ML-DFT-HSE06 gives Mg7Ti7Nb2Sn7O33 (#163) an electronic permittivity of 4.4.